Estimates, from a fitted model

For each compound: ML-estimated highest optical phonon frequency [cm⁻¹]; ML-estimated polycrystalline bulk modulus [GPa]; ML-estimated enthalpy of formation ΔH_f [eV/atom]; ML-estimated volume per atom [Å^3]
I3KO8 = 823 25.1 -0.63 16.50
Dy2Mn3S12Sb4 [C2/m, #12] = 331 47.1 -0.96 22.1
KLa = 121 10.2 0.09 54.0
ZnSi0.98Sn0.02P2 = 496 95 -0.42 19.12
ClHgI = 288 13.3 -0.53 34.1
H3O5SiY = 2747 82 -2.48 9.86
Cd3Cs2Se4 = 208 22.7 -1.00 31.8
BaH2O6Te2 = 1521 33.8 -1.57 14.99
BaH0.4I0.6F = 667 38.6 -2.96 24.5
As2BaGe = 275 44.7 -0.68 28.1
Li2SiF6 [Fm-3m] = 753 45.0 -3.42 9.92
AsBi2FeGeO9 = 902 87 -1.54 13.51
CdMg4Se5 = 313 51 -1.32 26.5
Ce2CdS2O2 = 465 81 -2.68 20.2
Li6MnC2O6 = 1355 59 -1.92 10.17
InKO2 = 485 98 -1.87 14.34